A fitted model's guesses for possibly hypothetical materials (not first-principles results)

According to ML-r²SCAN, the (100) surface plane of orthorhombic calcium carbonate (CaCO3) in Pnma (from the bulk band edges) has an ionization potential of 6.69 eV.

According to ML-r²SCAN+rVV10, a (01-12)-oriented trigonal InBrF2 surface in P3_221 (from the bulk band edges) has an ionization potential of 8.02 eV.

At the ML-HSE06 level, a (12-1)-oriented triclinic CuAs2O6 surface in P-1 (from the bulk band edges) shows an ionization potential of 9.12 eV.

According to ML-r²SCAN, the (001) surface plane of orthorhombic rubidium permanganate (RbMnO4) in Pnma (from the bulk band edges) has an ionization potential of 7.71 eV.

At the ML-r²SCAN level, the (021) surface plane of orthorhombic gallium vanadate (GaVO4) in Cmcm (from the bulk band edges) shows an ionization potential of 8.67 eV.

At the ML-r²SCAN+rVV10 level, a (102)-oriented monoclinic C6H6Cl2InN2S2 surface in C2/c (from the bulk band edges) shows an ionization potential of 6.60 eV.

At the ML-r²SCAN level, a (011)-oriented monoclinic Nb2OF8 surface in P2/c (from the bulk band edges) shows an ionization potential of 10.60 eV.

At the ML-HSE06 level, a (110)-oriented orthorhombic Li2GeSiO4 surface in Pmn2_1 (from the bulk band edges) shows an ionization potential of 5.93 eV.